Estimated by a model fitted to DFT

According to ML-HSE06, an interstitial Cr atom complexed with an interstitial H atom in monoclinic hafnium oxide (P21/c) has a binding energy for EF at the CBM (energy released on pairing) of -0.11 eV.